Values estimated by a neural network (not calculations)

Task: estimate the ML-r²SCAN+rVV10 result for non-crystalline 53.6Al2O3–40TeO2–6.4Nb2O5 (mol%) (remark: a learned potential made the glass).
Answer: per-atom formation energy -2.60 eV atom⁻¹

Q: What does ML-r²SCAN+rVV10 give for non-crystalline 84ZrO2–13SiO2–3HfO2 (mol%) (remark: a learned potential made the glass)?
A: The per-atom formation energy is -3.57 eV atom⁻¹.

Q: What does ML-r²SCAN+rVV10 give for non-crystalline B39N55Ta6 (ρ = 3.087 g/cm³) (remark: a learned potential made the glass)?
A: The per-atom formation energy is -0.94 eV atom⁻¹.

Q: What does ML-r²SCAN+rVV10 give for non-crystalline 46.7HfO2–44.6ZrO2–8.7La2O3 (mol%) (remark: a learned potential made the glass)?
A: The per-atom formation energy is -3.73 eV atom⁻¹.

Q: What does ML-r2SCAN meta-GGA give for a-Co75Sc15Nb10 (remark: a learned potential made the glass)?
A: The per-atom formation energy is 0.01 eV atom⁻¹.

Task: estimate the ML-r²SCAN+rVV10 result for non-crystalline 62SnO2–17Ga2O3–21.1ZnO (mol%) (remark: a learned potential made the glass).
Answer: per-atom formation energy -1.79 eV atom⁻¹

Q: What does ML-r²SCAN+rVV10 give for amorphous Ta54Ca37Zr9 oxide (remark: a learned potential made the glass)?
A: The per-atom formation energy is -3.24 eV atom⁻¹.

Q: What does ML-r2SCAN meta-GGA give for amorphous Ni58Co27Hf15 (remark: a learned potential made the glass)?
A: The per-atom formation energy is -0.11 eV atom⁻¹.

Q: What does ML-r²SCAN+rVV10 give for non-crystalline 35.3Al2O3–28.8HfO2–27.3MgO–8.6La2O3 (mol%) (remark: a learned potential made the glass)?
A: The per-atom formation energy is -3.37 eV atom⁻¹.

Task: estimate the ML-r²SCAN+rVV10 result for amorphous Y52Si48 oxide (remark: a learned potential made the glass).
Answer: per-atom formation energy -3.46 eV atom⁻¹

Q: What does ML-r2SCAN meta-GGA give for a-Ir59Co21Lu17Ta3 (remark: a learned potential made the glass)?
A: The per-atom formation energy is -0.26 eV atom⁻¹.

Task: estimate the ML-r²SCAN+rVV10 result for non-crystalline 33.6Ta2O5–57.1TiO2–9.3Bi2O3 (mol%) (remark: a learned potential made the glass).
Answer: per-atom formation energy -2.97 eV atom⁻¹